README: all listed values are machine-learned estimates of what the stated method would give and should not be cited as calculations or measurements. Some random noise has been added.

Note that the surrogate r2SCAN relaxed work of separation (impurity left on the energetically preferred surface) for an interface holding an amount of S equivalent to 0.42 ML between nickel(001) and ilmenite-structured magnesium titanate (101̄4) (remark: not checked against measurements) is 0.10 J/m^2.
For molybdenum disilicide-structured molybdenum disilicide (001) coated with nickel monoaluminide (110), with 13.0 atoms of C per square nanometre at the boundary (remark: this method has passed no lab check, and failed one on pairs that react), the surrogate r2SCAN+rVV10 relaxed separation energy per unit area is 1.46 J/m^2.
With surrogate r2SCAN, the film-substrate work of separation (including relaxation, with the impurity remaining on the surface where it is more stable) for the rhodium(111)/Ta-terminated tantalum nitride (0001) (tungsten carbide type) interface after the addition of S impurities at 1.2e15 cm⁻² (remark: not checked against measurements) is 1.3 J/m^2.
Checked the surrogate r2SCAN+rVV10 work of separation (relaxed separated slabs minus the joined interface, per unit area, with the impurity on its preferred side) for osmium(0001) deposited over S at 9.4 atoms per nm² on δ-MoN-structured molybdenum mononitride (0001) (remark: this method has passed no lab check, and failed one on pairs that react) and got 1.5 J/m^2.
Evaluating the relaxed work of separation for the tin(100)/rock salt-structured vanadium nitride (001) interface with 2.7e14 atoms/cm² of C (remark: this method has passed no lab check, and failed one on pairs that react) with surrogate r2SCAN+rVV10 gives 1.4 J/m^2.
Estimated work of adhesion (energy per area to part the interface into relaxed surfaces, leaving the impurity where the energy is lower) for gold(111) deposited over 1.4e15 atoms/cm² of Mn on zirconia(001) (baddeleyite type) (remark: this method failed a lab check: a work of adhesion's change between two substrates) (surrogate r2SCAN+rVV10): 2.2 J/m^2.
Note on bismuth(0001) in contact with zircon-structured zirconium silicate (101) across an interface containing 9.5 atoms/nm² of Al (remark: not checked against measurements): work of separation with surrogate r2SCAN is 0.7 J/m^2.
Note on fluorite-structured calcium fluoride (111) covered first with 4.5 atoms of Ti per square nanometre and then with Cu₃Au(111) (remark: not checked against measurements): relaxed work of separation (cost per unit area of detaching the film, with the impurity on the more favourable face) with surrogate r2SCAN is about 0.7 J/m^2.
Our surrogate r2SCAN+rVV10 estimate of the relaxed separation work for tin(100) on V-terminated 211 MAX-structured vanadium aluminum carbide (0001) with a sheet density of 7.0e14 B atoms per cm² between them (remark: this method has passed no lab check, and failed one on pairs that react) is 2.7 J/m^2.
The predicted work of separation for anti-CdI2-structured tantalum hemicarbide (011̄2) coated with cerium(001), with 1.8 atoms/nm² of Cl at the boundary (remark: this method has passed no lab check, and failed one on pairs that react), using surrogate r2SCAN+rVV10, is about 3.0 J/m^2.
In the surrogate r2SCAN description of indium(101) on wurtzite-structured zinc oxide (112̄0) with F at 0.83 monolayer coverage between them (remark: not checked against measurements), the work of adhesion (energy per area to part the interface into relaxed surfaces, leaving the impurity where the energy is lower) is about 1.19 J/m^2.
According to surrogate r2SCAN, the work of adhesion (energy per area to part the interface into relaxed surfaces, leaving the impurity where the energy is lower) for molybdenum(110) on silica(100) (rutile type) with 0.80 ML of N trapped beneath the film (remark: not checked against measurements) equals 0.9 J/m^2.
We report the surrogate r2SCAN relaxed work of adhesion for the interface between copper(111) and rutile-structured iridium oxide (101) containing 0.56 ML of S (remark: not checked against measurements) as 1.0 J/m^2.
Within the surrogate r2SCAN approximation, the work of separation for a layer of silver(001) on a substrate of C40-structured tantalum disilicide (112̄1) with N at 2.6 atoms per nm² sandwiched between them (remark: not checked against measurements) takes the value 1.44 J/m^2.
As for chromium(110) on B-terminated aluminium diboride-structured scandium diboride (112̄1) with N at a coverage of 0.64 ML trapped beneath the film (remark: not checked against measurements), the separation energy per unit area (after relaxation, impurity kept on the side that minimizes the energy) with surrogate r2SCAN comes out at 3.5 J/m^2.
At the surrogate r2SCAN+rVV10 level, the relaxed work of adhesion for B-terminated CuAl2-structured dimolybdenum boride (001) covered first with 13.1 S atoms per square nanometre and then with palladium(001) (remark: this method has passed no lab check, and failed one on pairs that react) is 2.0 J/m^2.
